Machine-learning estimates, not calculations

Crystal & Functional & Remark & Work of separation [J/m²] \\
\hline
C2/c Ba2ZnO3(010) on Cmc21 Ge2ON2(110) & estimated r2SCAN+rVV10 & - & 1.31 \\
film of hexagonal Nd(0001) on orthorhombic CsCuO(010) & estimated r2SCAN+rVV10 & this method failed a lab check: work of separation & 0.4 \\
P63/mmc Cr2AlC(10-10) on P-4m2 AlGaAs2(100) [zincblende (110)] & estimated r2SCAN+rVV10 & this method failed a lab check: work of separation & 1.15 \\
R-3c LaAlO3(01-12) on Fd-3m MgIn2S4(100) & estimated r2SCAN+rVV10 & - & 1.11 \\
film of B1 MgO(100) on tetragonal AgAlS2(101) & estimated r2SCAN+rVV10 & - & 0.9 \\
Au(001) on Na2O(111) (antifluorite structure) & estimated r2SCAN+rVV10 & this method failed a lab check: a work of adhesion's change between two substrates & 0.74 \\
film of cubic CoAl(100) on CsCl-type YAg(110) & estimated r2SCAN+rVV10 & - & 3.9 \\
film of rhombohedral NaErS2(0001) on orthorhombic YCuS2(001) & estimated r2SCAN+rVV10 & - & 0.71 \\
film of tetragonal Hf3Te2(001) on cubic Ca(100) & estimated r2SCAN+rVV10 & - & 1 \\
Pm-3m TiRu(100) on P4/nmm ZrS(001) & estimated r2SCAN+rVV10 & - & 2.3 \\
film of cubic Ir3Ge7(110) on body-centered cubic W(110) & estimated r2SCAN+rVV10 & - & 3.89 \\
film of α-B6O(01-12) on rhombohedral Al2O3(11-23) & estimated r2SCAN+rVV10 & - & 1.8 \\
film of monoclinic MoO2(010) on trigonal BaMg2Sb2(0001) & estimated r2SCAN+rVV10 & this method failed a lab check: work of separation & 1.02 \\
film of body-centered cubic Li(111) on rhombohedral AlF3(10-11) & estimated r2SCAN+rVV10 & this method failed a lab check: work of separation & 1.62 \\
film of L12 ScRh3(111) on palmierite-type Ba3P2O8(0001) & estimated r2SCAN+rVV10 & this method failed a lab check: work of separation & 0.92 \\
film of ζ-Fe2N-type V2C(010) on trigonal Ni2In3(10-10) & estimated r2SCAN+rVV10 & - & 3.62 \\